A machine-learned model estimated all of the following values to approximate the stated functional; they are not calculations or measurements. Some random noise has been added.

This section concerns Ge containing substitutional F and one F atom in an interstitial position as nearest neighbours, whose neutral complex binding energy in surrogate HSE06 is 2.15 eV.
In surrogate r2SCAN, the interfacial work of separation associated with the W(110)/rhombohedral perovskite-type LaAlO3(11-20) junction incorporating a sheet density of 7.4e14 Cl atoms per cm² (remark: not checked against measurements) is about 0.1 J/m².
Evaluating the relaxed adhesion energy (work per area to split the interface, minimized over which surface keeps the impurity) for the Au(001)/CoSi(110) (FeSi structure) interface with Ti at 8.6 atoms per nm² (remark: this method has passed no lab check, and failed one on pairs that react) with surrogate r2SCAN+rVV10 gives 3.7 J/m².
As for an interstitial B atom placed at the Rh2Si-on-SiGe(001) interface (remark: an idealized interface), the solute segregation energy (energy with the dopant at its preferred interface site less that with it in the semiconductor) with surrogate r2SCAN comes out at -3.5 eV.
The surrogate HSE06 pair binding energy (neutral charge states, negative if unbound) for Re on the B sublattice immediately neighbouring the Zn_i defect in BN (P63/mmc) is 3.2 eV.
